Estimated by a model fitted to DFT

According to estimated r2SCAN+rVV10, Ni(001) on MgB-ended MgB2(10−14) (aluminium diboride structure) (remark: this method has passed no lab check, and failed one on pairs that react) has an interfacial cleavage energy of 3.7 J/m^2.
At the estimated r2SCAN+rVV10 level, I-42d CdSiAs2(110) on R-3m RbNdSe2(10-11) shows a work of separation (WoS) of 0.3 J/m^2.
According to estimated r2SCAN+rVV10, hexagonal Mg(10-10)/rhombohedral ScAlCO(10-11) (remark: this method failed a lab check: work of separation) has a work of separation (WoS) of 1.5 J/m^2.
According to estimated r2SCAN+rVV10, cubic LaCd(100)/cubic HfRu(111) has a work of separation (WoS) of 3.8 J/m^2.
At the estimated r2SCAN+rVV10 level, cubic C(100)/cubic AlP(100) shows a work of separation (WoS) of 4.1 J/m^2.
According to estimated r2SCAN+rVV10, cubic TbNiSb(110)/tetragonal LaCuOSe(100) has a work of separation (WoS) of 1.3 J/m^2.
According to estimated r2SCAN+rVV10, tetragonal SrHCl(001)/tetragonal Bi2OS2(001) has a work of separation (WoS) of 0.4 J/m^2.
According to estimated r2SCAN+rVV10, P63/mmc Nb2GaC(0001) on Fm-3m Li2S(111) (remark: this method failed a lab check: work of separation) has a work of separation (WoS) of 1.1 J/m^2.